README: all listed values are machine-learned estimates of what the stated method would give and should not be cited as calculations or measurements. Some random noise has been added.

For the O interstitial paired with the Cu interstitial (O_i–Cu_i) in zinc-blende ZnS (F-43m, no. 216), ML-predicted hybrid DFT (HSE06) gives the complex binding energy (isolated defects minus complex) for neutral defects as 1.8 eV.
For a complex of the Ta interstitial and a P atom occupying a Si lattice site in 3C-carborundum, ML-predicted hybrid DFT (HSE06) gives the Eb (positive = bound) for neutral pair from neutral constituents as about 1.2 eV.
With exchange and correlation described by ML-predicted hybrid DFT (HSE06), the binding energy Eb (positive = bound) for neutral defects for the complex formed by the Co interstitial and the Ru interstitial in zinc blende SiC is 1.8 eV.
With ML-predicted hybrid DFT (HSE06), the binding energy (positive if they attract) (between neutral defects) for interstitial Pd neighboring substitutional Br on the O site in alpha-quartz SiO2 (P3221) is 1.1 eV.
Within the ML-predicted hybrid DFT (HSE06) approximation, the binding energy (positive if they attract) (between neutral defects) for the complex formed by a C-on-O substitution and a Cu vacancy defect in cuprite (cuprous oxide) takes the value -0.4 eV.
In the case of lanthanum-site nickel paired with aluminum-site vanadium in rhombohedral perovskite LaAlO₃, the binding energy (positive if they attract) (between neutral defects) from ML-predicted hybrid DFT (HSE06) is 1.89 eV.
Next is the complex formed by F at an interstitial site and a N-on-As substitution in CuAu-type In0.5Ga0.5As (ordered alloy structure), where ML-predicted hybrid DFT (HSE06) puts the E_bind for neutral defects (isolated defects minus complex) at 0.8 eV.
Based on ML-predicted hybrid DFT (HSE06), the binding energy (positive if they attract) (between neutral defects) for a chlorine substitutional on oxygen complexed with a bismuth substitutional on oxygen in cubic In$_{2}$O$_{3}$ is estimated at 0.6 eV.
The ML-predicted hybrid DFT (HSE06) result for the neutral-pair binding energy (positive when the pair is more stable than its separate neutral parts) of the 1NN complex of a single zinc atom replacing Mo with strontium at a site normally held by Mo in 1L-MoSe2 is about 0.7 eV.
